# Estimates from a network trained on simulations for materials that may not exist (not first-principles results)

| compound | symmetry | case | functional | remark | result |
|---|---|---|---|---|---|
| hexagonal CsTaCuIr₃WO₁₄ | P6̄2m, no. 189 | - | ML-DFT (r2SCAN) | - | room-temperature resistivity 79 μΩ-cm |
| bilayer Cu3S2O6Br2 | - | - | ML-r2SCAN+rVV10 | this method failed a lab check | work of adhesion (Wad) 0.246 J m-2 |
| orthorhombic CaTi₂O₅ | Pbam, no. 55 | aluminum incorporated on the titanium sublattice | ML-hybrid DFT (HSE06) | further charges may be stable | (0/-) CTL above the VBM 0.92 eV |
| Ir(111)/monolayer ZrS₂ | - | - | ML-r2SCAN+rVV10 | - | work per unit area to rigidly separate the interface 1.67 J m-2 |
| tetragonal Mg₈Sn | I4/mmm, no. 139 | - | ML-DFT (r2SCAN) | - | plasma energy 6.51 eV |
| hexagonal PrSiSb | P6₃/mmc, no. 194 | - | ML-DFT (r2SCAN) | - | formation energy -0.70 eV atom⁻¹ |
| junction between PbSnO₃ and BaZrO₃ on NdScO₃(001) | - | - | an ML model of a dielectric-dependent hybrid + spin-orbit coupling | this method failed a lab check | VBM of PbSnO₃ relative to BaZrO₃ 0.86 eV |
| hexagonal MgNb₄S₈ | P6₃/mmc, no. 194 | interstitial magnesium diffusion, ion charge: 2, path: the easiest | ML-r2SCAN+rVV10 on a learned potential's paths | - | activation barrier for hopping 1.11 eV |